ML-DFT-HSE06 predicts that chlorine substituting for sulfur in Sb2AsS2 (C2/m) (remark: further charges may be stable) has a (0/−) level relative to the valence band maximum of 0.70 eV.
ML-r2SCAN with HSE06 band edges gives lithium substituting for zinc in CuZn2InSe4 (I-42m) (remark: further charges may be stable) a (0/−) level relative to the valence band maximum of 0.06 eV.